CeCo3Cr4O12 in C2/m / ML-r2SCAN+U / net magnetization 0.138 μ_B/atom
Ba2Ni4Ge5 in Cmcm / ML-DFT (r2SCAN) / net magnetization 0.000 μ_B/atom
BaW$_{2}$Ir in R3m / ML-DFT (r2SCAN) / net magnetization 0.001 μ_B/atom
CaEu3In2Sn9 in R-3m / ML-DFT (r2SCAN) / net magnetization 0.001 μ_B/atom
CdMg$_{2}$ in P2$_{1}$/c / ML-r2SCAN+rVV10 / net magnetization 0.000 μ_B/atom
Y$_{3}$Sc$_{6}$V$_{2}$As$_{11}$ in P4/mmm / ML-DFT (r2SCAN) / net magnetization 0.001 μ_B/atom
Li$_{7}$S$_{4}$ in Pnma / ML-hybrid DFT (HSE06) / net magnetization 0.000 μ_B/atom
Ba$_{12}$SbAs$_{2}$Br$_{5}$F$_{10}$ in P-1 / ML-DFT (r2SCAN) / net magnetization 0.000 μ_B/atom
UIrSb in P6$_{3}$/mmc / ML-DFT (r2SCAN) / net magnetization 0.001 μ_B/atom
Ag2Bi2O3 in P-1 / ML-r2SCAN+rVV10 / net magnetization 0.000 μ_B/atom
Pt$_{11}$Mn$_{8}$SnH$_{8}$ in C2/m / ML-DFT (r2SCAN) / net magnetization 0.000 μ_B/atom
Cs$_{7}$Ga$_{7}$NpHF$_{32}$ in P1 / ML-DFT (r2SCAN) / net magnetization 0.060 μ_B/atom